crystal; symmetry; system; method; remark; result
CoGe2Sr; Cmcm; -; ML-r²SCAN; -; stiffness matrix element C33 124 GPa
Ca2S4Sn; Ama2; (013)-oriented surface; ML-r²SCAN+rVV10; -; isotropic surface stress f (tensile positive) 0.24 N/m
Sc2AgNa4; I4/mmm; -; ML-r²SCAN; -; interband imaginary permittivity ε″ at 1 eV 24.9
Be2SnSiSb4; I-4; Al on Si's site, in the growth that favours it most; ML-r²SCAN with HSE06 band edges; further charges may be stable; defect formation energy at the valence band maximum (q = -1) 0.30 eV
amorphous Te52Ca48 oxynitride with 45% N; -; -; ML-r²SCAN+rVV10; a learned potential made the glass; average cation coordination number 4.82
CoGaZn2; P4/mmm; -; ML-r²SCAN; -; magnetization M 0.000 μB per atom
Cu6Ga6La; Immm; -; ML-r²SCAN; -; product of resistivity and mean free path 14.8 ×10⁻¹⁶ Ω m²
Cs3SbSe4; Pnma; -; ML-r²SCAN; -; electron Fröhlich parameter α_e 3.20